Values estimated by a neural network for known or invented materials

When KLiN2H4 (space group P6_222) is calculated with ML-DFT (r2SCAN), the ε(0) is 7.

When crystalline AlV on amorphous HfO2 is calculated with ML-DFT (r2SCAN) (remark: a learned potential made the glass; this method failed a lab check), the EWF is 3.7 eV.

When Immm Sr2PdO3(001) on P4mm BaTiO3(100) is calculated with ML-r2SCAN+rVV10 (remark: this method failed a lab check), the separation work is 2.0 J m-2.

When Mn4Sr3BaO12 (space group Ibam) is calculated with ML-r2SCAN+U and HSE06, the ε(0) is 59.